Surrogate-model predictions

We ran surrogate r2SCAN on the interstitial B atom in the -1 charge state in monoclinic ZrO2 and found that its migration energy is 1.57 eV.
When substitutional F on the Si sublattice diffusing with a Si vacancy [-1] in SiC (3C) is calculated with ML-estimated HSE06, the migration barrier is 6.19 eV.